| Compound | Space group | Method | Remark | Result |
|---|---|---|---|---|
| amorphous Al93Y7 oxide | - | ML-DFT-r2SCAN | a learned potential made the glass | formation energy -3.16 eV/atom |
| Zr$_{4}$BBi$_{2}$ | I4/mmm | ML-DFT-r2SCAN | - | estimated band gap 0.00 eV |
| RbTbS$_{2}$(10-11) covered by Sr$_{2}$Ta$_{2}$O$_{7}$(010) | - | ML-r2SCAN+rVV10 | this method failed a lab check | work of separation 0.56 J/m² |
| Ba$_{4}$IrO$_{7}$ | C2 | ML-r2SCAN+U | without LO-TO splitting | top optical phonon 713 cm⁻¹ |
| ZnSi6P2 | I41/amd | ML-DFT-r2SCAN | - | bulk modulus 91 GPa |
| non-crystalline Hf$_{20.2}$Al$_{8.7}$Si$_{5.9}$O$_{65.2}$ | - | ML-DFT-r2SCAN | a learned potential made the glass | static dielectric constant 13.3 |
| K8Sb2Se | P3m1 | ML-DFT-r2SCAN | - | energy of formation -0.73 eV per atom |
| non-crystalline Ga$_{19.8}$Zr$_{10.3}$Ti$_{6.6}$O$_{63.4}$ | - | ML-DFT-r2SCAN | a learned potential made the glass | static dielectric constant 17.0 |